Estimated by a model fitted to DFT

crystal  functional  remark  result
AlB2-type YbSi2 (11-20) on cubic Mg3NF3 (100)  estimated r2SCAN+rVV10  this method failed a lab check: work of separation  ideal work of separation (W_sep) 0.78 J m-2
AgMg(110) on TaC(110) (rock salt structure)  estimated r2SCAN+rVV10  this method has passed no lab check, and failed one on pairs that react  separation work 2.82 J m-2
Ir(111) on TiSi2(010) (C49 structure)  estimated r2SCAN+rVV10  this method has passed no lab check, and failed one on pairs that react  separation work 4.64 J m-2
P63/mmc Sr(0001) on F-43m AlP(100)  estimated r2SCAN+rVV10  this method failed a lab check: work of separation  ideal work of separation (W_sep) 2.13 J m-2
tetragonal Mo2B (101) on anti-Ruddlesden-Popper Ca4P2O (001)  estimated r2SCAN+rVV10  this method failed a lab check: work of separation  ideal work of separation (W_sep) 1.84 J m-2
tetragonal NbP (001) on cubic MgAu (100)  estimated r2SCAN+rVV10  -  ideal work of separation (W_sep) 3.72 J m-2
Ga (010)/SnO2 (100) (rutile type) interface  estimated r2SCAN+rVV10  this method failed a lab check: a work of adhesion's change between two substrates  separation work 1.69 J m-2
α-Ti3AlC2 (0001) on cubic BN (100)  estimated r2SCAN+rVV10  this method failed a lab check: work of separation  ideal work of separation (W_sep) 5.07 J m-2
fcc Au (110) on CsCl-type PrHg (100)  estimated r2SCAN+rVV10  -  ideal work of separation (W_sep) 3.24 J m-2
cubic TiRu (100) on rhombohedral AgInO2 (01-12)  estimated r2SCAN+rVV10  this method failed a lab check: work of separation  ideal work of separation (W_sep) 3.14 J m-2
tetragonal Hf2Ge (211) on cubic V3Si (100)  estimated r2SCAN+rVV10  -  ideal work of separation (W_sep) 3.89 J m-2
CrB-type NiB (110) on chalcopyrite MgGeAs2 (001)  estimated r2SCAN+rVV10  this method failed a lab check: work of separation  ideal work of separation (W_sep) 2.05 J m-2
tetragonal ZrAl3 (001) on cubic PbS (100)  estimated r2SCAN+rVV10  this method failed a lab check: work of separation  ideal work of separation (W_sep) 1.15 J m-2
Pnma Ru2Si(100) on P6/mmm ThNi2(10-10)  estimated r2SCAN+rVV10  -  ideal work of separation (W_sep) 5.64 J m-2
monoclinic Ni3Sn4 (100) on orthorhombic YGe3 (001)  estimated r2SCAN+rVV10  -  ideal work of separation (W_sep) 2.4 J m-2
R-3c LaCuO3(01-12) on Cmce CoGe2(111)  estimated r2SCAN+rVV10  -  ideal work of separation (W_sep) 3.06 J m-2
P63/mmc AuSn(10-10) on R-3c Ni3C(01-12)  estimated r2SCAN+rVV10  -  ideal work of separation (W_sep) 3.04 J m-2
413 MAX phase AlTi4N3 (0001) on CsCl-type NdZn (111)  estimated r2SCAN+rVV10  -  ideal work of separation (W_sep) 3.23 J m-2
Cmcm ScGe(001) on P63/mmc YSF(0001)  estimated r2SCAN+rVV10  this method failed a lab check: work of separation  ideal work of separation (W_sep) 1.08 J m-2
Pb(001) on HfO2(101) (tetragonal zirconia structure)  estimated r2SCAN+rVV10  this method failed a lab check: a work of adhesion's change between two substrates  separation work 0.44 J m-2
monoclinic TaSb2 (001) on β-TeO3 (10-11)  estimated r2SCAN+rVV10  this method failed a lab check: work of separation  ideal work of separation (W_sep) 5.57 J m-2
NaCl-type TbTe (100) on orthorhombic Ba5Sb4 (100)  estimated r2SCAN+rVV10  this method failed a lab check: work of separation  ideal work of separation (W_sep) 0.81 J m-2
1T-PdTe2 (0001) on L21 Co2FeAl (111)  estimated r2SCAN+rVV10  -  ideal work of separation (W_sep) 3.1 J m-2
tetragonal Ti5Se4 (110) on tetragonal Sn (110)  estimated r2SCAN+rVV10  -  ideal work of separation (W_sep) 0.88 J m-2